Within ML-r2SCAN, Pt3CuTl4 (R3) is found to have an elastic constant (C33) of 117 GPa.

Within ML-r2SCAN, GdMgCa (P$\bar{6}$2m, #189) is found to have an elastic constant (C33) of 47 GPa.